GeTeS [P3m1] by ML-r²SCAN+D4 -> bulk modulus 31.7 GPa
Hg2GaTe3I [No. 31] by ML-HSE06+D3 -> estimated electronic band gap 1.51 eV